Learned estimates of DFT results (not calculations):

MgIn2GaSnPd2 (R-3m) by ML-DFT-r2SCAN → bulk modulus 82 GPa
monolayer PdS2 on TaC(100) by ML-r²SCAN+rVV10 with HSE06 band edges (remark: this method failed a lab check) → electron barrier 0.62 eV
ScSnH (P4_2/mcm) by ML-DFT-r2SCAN → plasma frequency 4.81 eV
Zr3SnO8 (P-43m) by ML-r²SCANh (remark: without LO-TO splitting) → highest zone-center phonon 719 cm⁻¹